Surrogate-model predictions for real and hypothetical materials (not first-principles results):

| Compound | Symmetry | Functional | Density [g cm⁻³] |
|---|---|---|---|
| TbAl3 | R-3m | ML-DFT (r2SCAN) | 5.13 |